Estimates, from a fitted model

Columns: ML-estimated enthalpy of formation [eV/at.]; ML-estimated total thermal conductivity [W/(m K)]
Ba₂SO₄: -2.7 1.69
NiPt₃: -0.05 61
Sn3Rh2: -0.50 12.6
CuSn₂: -0.05 41.3
Co₅N₂: 0.02 3.60
CuSb₂: -0.03 26.1
Co7Cu: 0.00 110
K3Fe3H2Cl14: -1.3 1.39
Gd₀.₉Bi₀.₁CoO₂.₉₆₈: -2.5 4.31
Eu₃Ho₂GaFe₂O₁₂: -3.0 3.15
TiW₃O₈: -2.3 5.6
Ba₂Re₃O₉: -2.2 4.02
Na₂Sb₃CF₁₂: -2.3 0.74
SrF₀.₄H₁.₁: -1.4 3.25
I4̄3d Ba₃.₆Sr₀.₄As₂.₆: -1.3 0.76
P6̄ TbAgCl₄: -1.9 0.59
Ag3S7Ti3V: -1.0 0.71
SnBr₄O₁₂: -0.23 1.80
Gd4P2S3: -2.1 2.18
Hf₄Ta₃: -0.04 13.3
K₂CsFeI₅: -1.3 0.53
RbTcSn₂O₃F₆: -2.4 1.39
Ba2Fe2GeP4: -0.80 2.42
CsCr₂AsCl₁₂: -1.3 0.83
Sb₆Te₇: -0.12 1.08
Na₃Li₉Al₃WN₉: -0.9 3.79
Sc2BF9: -3.9 5.3
AsH₈O₈: -1.0 1.37
Ag₀.₈₁Sb₀.₁₉: 0.01 35.2
CaO₀.₉F₀.₁: -3.3 11.7
Fm3̄m AsH₂: 0.14 7.5
Ge₃Pb: 0.09 4.66